Surrogate-model predictions

crystal & functional & remark & result \\
\hline
Y$_{4}$C$_{5}$ (010) on a K (110) substrate & ML-estimated r2SCAN+rVV10 & - & separation work 0.85 J/m² \\
Pd (111) deposited on ζ-Fe2N-structured W$_{2}$C (101) & ML-estimated r2SCAN+rVV10 & this method has passed no lab check, and failed one on pairs that react & ideal work of separation (W$_{sep}$) 4.27 J/m² \\
HoRh (100) on a MoB$_{2}$ (10$\bar{1}$4) substrate & ML-estimated r2SCAN+rVV10 & - & separation work 3.83 J/m² \\
Sn (101) on a SnS (100) substrate & ML-estimated r2SCAN+rVV10 & this method failed a lab check: work of separation & separation work 0.46 J/m² \\
Cu$_{3}$Au (111) deposited on Nb-terminated aluminium diboride-structured NbB$_{2}$ (0001) & ML-estimated r2SCAN+rVV10 & this method has passed no lab check, and failed one on pairs that react & ideal work of separation (W$_{sep}$) 4.14 J/m² \\
NiB (111) on a SrTl (110) substrate & ML-estimated r2SCAN+rVV10 & - & separation work 1.92 J/m² \\
P63mc Ru7B3(0001) on P63/mmc C(0001) & ML-estimated r2SCAN+rVV10 & - & separation work 1.14 J/m² \\
Ba$_{3}$SiO$_{5}$ (001) on a Cs$_{2}$ZrCl$_{6}$ (100) substrate & ML-estimated r2SCAN+rVV10 & - & separation work 0.38 J/m² \\
Er (10$\bar{1}$0) on a NbAs (001) substrate & ML-estimated r2SCAN+rVV10 & - & separation work 3.49 J/m² \\
P63/mmc Co(10-10) on P4/nmm LaOCl(001) & ML-estimated r2SCAN+rVV10 & this method failed a lab check: work of separation & separation work 0.61 J/m² \\
Nb$_{3}$Se$_{4}$ (11$\bar{2}$0) on a CaH$_{2}$ (001) substrate & ML-estimated r2SCAN+rVV10 & this method failed a lab check: work of separation & separation work 0.62 J/m² \\
Nb$_{4}$AlC$_{3}$ (0001) on a CdTe (111)B substrate & ML-estimated r2SCAN+rVV10 & this method failed a lab check: work of separation & separation work 2.59 J/m² \\
CuAlS$_{2}$ (110) on a LaCuOS (101) substrate & ML-estimated r2SCAN+rVV10 & - & separation work 0.85 J/m² \\
RbLaO$_{2}$ (0001) on a hexagonal ZnS (10$\bar{1}$0) substrate & ML-estimated r2SCAN+rVV10 & - & separation work 0.26 J/m² \\
Im-3m Cr(100) on P63/mmc Dy(10-10) & ML-estimated r2SCAN+rVV10 & - & separation work 2.59 J/m² \\
Pm-3m CoAl(100) on Fm-3m YSe(100) & ML-estimated r2SCAN+rVV10 & - & separation work 2.89 J/m² \\